Rough figures, taken from calculations and perturbed at random

polar orthorhombic HfO2, interstitially diffusing Cu carrying total charge +2, unpaired electrons: 1; approximate HSE06; hopping barrier for long-range diffusion (along [0 0 1]): 2.31 eV
4H-SiC, nearest-neighbor pair of a V_Si vacancy and Sc replacing a Si atom; approximate HSE06 (remark: Sc_Si–v_Si(0) can rearrange into a lower defect; the host may rearrange around Sc_Si–v_Si(0); Sc_Si–v_Si can rearrange into a lower defect; v_Si can rearrange into a lower defect); binding energy (positive if they attract) (Sc_Si(0) + v_Si(0) → Sc_Si–v_Si(0)): 1.01 eV
HfZrO4 (space group Pc), single F atom replacing O paired with the Zr vacancy at nearest-neighbour distance, an ordered alloy; approximate HSE06 (remark: the host may rearrange around F_O–v_Zr(0); F_O–v_Zr can rearrange into a lower defect; the host may rearrange around v_Zr(-1); v_Zr can rearrange into a lower defect); complex binding energy for total charge 0: 0.82 eV
alpha-Al2O3 (space group R-3c), Hf at an Al site paired with an O atom at an interstitial site; approximate HSE06; E_B (neutral): 3.79 eV